Estimates, from a fitted model

Table. ML-estimated longitudinal speed of sound [km/s].
K₈Be₁₄.₁₄Cu₃.₈₆Bi₂₈ is 2.73
Ge1 Pd1 Te3 is 2.76
Rb3FeP2 is 3.23
Er1 Li9 Tl3 is 3.11
InITe3 is 2.40
K₈Zn₁₅.₉Cu₂.₁Sb₂₈ is 3.40
In₀.₉₆Cd₀.₀₄As₀.₉₈Te₀.₀₂ is 4.09
Ge3 Mo2 O12 Sr3 is 5.7